- non-crystalline Al$_{0.78}$Si$_{0.16}$Ca$_{0.06}$O$_x$: ML-r2SCAN with HSE06's shift (remark: a learned potential made the glass; this method failed a lab check) estimated Tauc gap 5.8 eV
- non-crystalline Se$_{0.55}$Te$_{0.39}$In$_{0.06}$: ML-r2SCAN with HSE06's shift (remark: a learned potential made the glass; this method failed a lab check) estimated Tauc gap 0.8 eV
- non-crystalline Ge$_{0.43}$Se$_{0.35}$As$_{0.22}$: ML-r2SCAN with HSE06's shift (remark: a learned potential made the glass; this method failed a lab check) estimated Tauc gap 0.7 eV
- non-crystalline Ta$_{0.44}$Al$_{0.38}$Hf$_{0.18}$O$_x$: ML-r2SCAN with HSE06's shift (remark: a learned potential made the glass; this method failed a lab check) estimated Tauc gap 4.9 eV
- non-crystalline Si$_{0.79}$Sr$_{0.13}$Mg$_{0.08}$O$_x$: ML-r2SCAN with HSE06's shift (remark: a learned potential made the glass; this method failed a lab check) estimated Tauc gap 6.7 eV
- amorphous Hf47Al36Ta17 oxide: ML-r2SCAN with HSE06's shift (remark: a learned potential made the glass; this method failed a lab check) estimated Tauc gap 5.1 eV
- amorphous Si97Zr3 oxynitride with 45% N: ML-r2SCAN with HSE06's shift (remark: a learned potential made the glass; this method failed a lab check) estimated Tauc gap 4.3 eV
- amorphous Hf59S41 oxide: ML-r2SCAN with HSE06's shift (remark: a learned potential made the glass; this method failed a lab check) estimated Tauc gap 5.8 eV
- amorphous Hf82Mg18 oxide: ML-r2SCAN with HSE06's shift (remark: a learned potential made the glass; this method failed a lab check) estimated Tauc gap 5.5 eV
- non-crystalline Se$_{0.54}$Si$_{0.24}$As$_{0.22}$: ML-r2SCAN with HSE06's shift (remark: a learned potential made the glass; this method failed a lab check) estimated Tauc gap 2.0 eV
- non-crystalline Te$_{0.78}$As$_{0.11}$Sb$_{0.11}$: ML-r2SCAN with HSE06's shift (remark: a learned potential made the glass; this method failed a lab check) estimated Tauc gap 0.5 eV
- amorphous Si66W29Bi5 oxide: ML-r2SCAN with HSE06's shift (remark: a learned potential made the glass; this method failed a lab check) estimated Tauc gap 4.5 eV
- non-crystalline aluminum lanthanum yttrium hafnium oxynitride (Al$_{0.54}$La$_{0.25}$Y$_{0.13}$Hf$_{0.08}$O$_{0.754}$N$_{0.524}$): ML-r2SCAN with HSE06's shift (remark: a learned potential made the glass; this method failed a lab check) estimated Tauc gap 3.8 eV
- amorphous P27Si5S68: ML-r2SCAN with HSE06's shift (remark: a learned potential made the glass; this method failed a lab check) estimated Tauc gap 2.8 eV
- non-crystalline silicon aluminum oxynitride (Si$_{0.64}$Al$_{0.36}$O$_{1.279}$N$_{0.361}$): ML-r2SCAN with HSE06's shift (remark: a learned potential made the glass; this method failed a lab check) estimated Tauc gap 5.7 eV
- non-crystalline indium-germanium-arsenic (40 at.% In, 20 at.% Ge and 40 at.% As): ML-r2SCAN with HSE06's shift (remark: a learned potential made the glass; this method failed a lab check) estimated Tauc gap 0.5 eV
- amorphous Sb71La29 oxide: ML-r2SCAN with HSE06's shift (remark: a learned potential made the glass; this method failed a lab check) estimated Tauc gap 3.6 eV
- non-crystalline Si$_{0.6}$Na$_{0.27}$Mg$_{0.13}$O$_x$: ML-r2SCAN with HSE06's shift (remark: a learned potential made the glass; this method failed a lab check) estimated Tauc gap 5.9 eV
- amorphous Si11Te72Se17: ML-r2SCAN with HSE06's shift (remark: a learned potential made the glass; this method failed a lab check) estimated Tauc gap 0.7 eV
- amorphous Ge44Ti34Bi22 oxide: ML-r2SCAN with HSE06's shift (remark: a learned potential made the glass; this method failed a lab check) estimated Tauc gap 4.2 eV
- non-crystalline Se$_{0.54}$Si$_{0.26}$Ge$_{0.16}$As$_{0.04}$: ML-r2SCAN with HSE06's shift (remark: a learned potential made the glass; this method failed a lab check) estimated Tauc gap 1.7 eV
- amorphous Mo39Nb27Hf24Y10 oxide: ML-r2SCAN with HSE06's shift (remark: a learned potential made the glass; this method failed a lab check) estimated Tauc gap 4.1 eV
- non-crystalline Te$_{0.64}$Se$_{0.3}$Sb$_{0.06}$: ML-r2SCAN with HSE06's shift (remark: a learned potential made the glass; this method failed a lab check) estimated Tauc gap 0.6 eV
- amorphous Ta88Ga7Mo5 oxide: ML-r2SCAN with HSE06's shift (remark: a learned potential made the glass; this method failed a lab check) estimated Tauc gap 4.5 eV
- amorphous Sn67W18Ga15 oxide: ML-r2SCAN with HSE06's shift (remark: a learned potential made the glass; this method failed a lab check) estimated Tauc gap 3.3 eV
- non-crystalline silicon lanthanum oxynitride (Si$_{0.78}$La$_{0.22}$O$_{1.282}$N$_{0.405}$): ML-r2SCAN with HSE06's shift (remark: a learned potential made the glass; this method failed a lab check) estimated Tauc gap 5.3 eV
- non-crystalline Nb$_{0.65}$Si$_{0.35}$O$_x$: ML-r2SCAN with HSE06's shift (remark: a learned potential made the glass; this method failed a lab check) estimated Tauc gap 4.4 eV
- non-crystalline Te$_{0.59}$In$_{0.22}$Si$_{0.19}$: ML-r2SCAN with HSE06's shift (remark: a learned potential made the glass; this method failed a lab check) estimated Tauc gap 1.1 eV
- non-crystalline Te$_{0.63}$Si$_{0.25}$Zr$_{0.12}$: ML-r2SCAN with HSE06's shift (remark: a learned potential made the glass; this method failed a lab check) estimated Tauc gap 1.1 eV
- non-crystalline Al$_{0.83}$La$_{0.13}$Ti$_{0.04}$O$_x$: ML-r2SCAN with HSE06's shift (remark: a learned potential made the glass; this method failed a lab check) estimated Tauc gap 4.8 eV
- amorphous Hf68Mg32 oxynitride with 44% N: ML-r2SCAN with HSE06's shift (remark: a learned potential made the glass; this method failed a lab check) estimated Tauc gap 3.5 eV
- non-crystalline Ga$_{0.8}$Ge$_{0.2}$O$_x$: ML-r2SCAN with HSE06's shift (remark: a learned potential made the glass; this method failed a lab check) estimated Tauc gap 3.5 eV